* Y3Al5O12(110)/NaYS2(0001), coincidence cell 2: ML-r2SCAN+rVV10 (remark: this method failed a lab check) work of separation 1.29 J/m²